## TiIr on a BAs(001) substrate
ML-r2SCAN with HSE06 band edges results
remark: this method failed a lab check
electron barrier: 1.13 eV

## YZn₃ on a Si(110) substrate, with C segregation
ML-r2SCAN with HSE06 band edges results
remark: this method failed a lab check
electron barrier: 0.38 eV

## Pt2Si on 4H-SiC(000-1)
ML-r2SCAN with HSE06 band edges results
remark: this method failed a lab check
electron barrier: 1.18 eV

## NiAs2 on Ge(111)
ML-r2SCAN with HSE06 band edges results
remark: this method failed a lab check
electron barrier: 0.64 eV

## TiSb₂ on a Si(110) substrate, with In segregation
ML-r2SCAN with HSE06 band edges results
remark: this method failed a lab check
electron barrier: 0.50 eV

## ErZn12 on GaAs(001)
ML-r2SCAN with HSE06 band edges results
remark: this method failed a lab check; 4f levels left out
electron barrier: 0.45 eV

## V₂Ga₅ on a GaAs(100) substrate
ML-r2SCAN with HSE06 band edges results
remark: this method failed a lab check
electron barrier: 0.64 eV

## TiNi₃ on a Si(100) substrate
ML-r2SCAN with HSE06 band edges results
remark: this method failed a lab check
electron barrier: 0.48 eV

## HfRh on a GaN(101̄0) substrate
ML-r2SCAN with HSE06 band edges results
remark: this method failed a lab check
electron barrier: 0.65 eV

## Lu₅Si₃ on a Cd₂SeTe(110) substrate
ML-r2SCAN with HSE06 band edges results
remark: this method failed a lab check
electron barrier: -0.32 eV

## ScCu on a 3C-SiC(100) substrate
ML-r2SCAN with HSE06 band edges results
remark: this method failed a lab check
electron barrier: 0.23 eV

## Zr2Si on ZnO(000-1)
ML-r2SCAN with HSE06 band edges results
remark: this method failed a lab check
electron barrier: 0.13 eV

## MoNi₄ on a ZnO(101̄0) substrate
ML-r2SCAN with HSE06 band edges results
remark: this method failed a lab check
electron barrier: 0.03 eV

## TiS on a diamond(110) substrate
ML-r2SCAN with HSE06 band edges results
remark: this method failed a lab check
electron barrier: 4.18 eV

## Ru₂B₃ on an InP(100) substrate
ML-r2SCAN with HSE06 band edges results
remark: this method failed a lab check
electron barrier: 0.34 eV

## TiFe2 on c-BN(001)
ML-r2SCAN with HSE06 band edges results
remark: this method failed a lab check
electron barrier: 3.37 eV

## Mg₂Y on a c-BN(001) substrate
ML-r2SCAN with HSE06 band edges results
remark: this method failed a lab check
electron barrier: 3.22 eV

## Ru on a SiGe(100) substrate
ML-r2SCAN with HSE06 band edges results
remark: this method failed a lab check
electron barrier: 0.71 eV

## TaMoN on a BP(110) substrate
ML-r2SCAN with HSE06 band edges results
remark: this method failed a lab check
electron barrier: 1.35 eV

## VRh₃ on a CdZnTe₂(001) substrate
ML-r2SCAN with HSE06 band edges results
remark: this method failed a lab check
electron barrier: 0.92 eV

## TaPt₂ on a diamond(110) substrate
ML-r2SCAN with HSE06 band edges results
remark: this method failed a lab check
electron barrier: 4.30 eV

## Nb₃Au₂ on an AlN(101̄0) substrate
ML-r2SCAN with HSE06 band edges results
remark: this method failed a lab check
electron barrier: 2.60 eV

## Ti₃AlC₂ on an In₂AsP(001) substrate
ML-r2SCAN with HSE06 band edges results
remark: this method failed a lab check
electron barrier: -0.16 eV

## Nb3In on 4H-SiC(0001)
ML-r2SCAN with HSE06 band edges results
remark: this method failed a lab check
electron barrier: 0.93 eV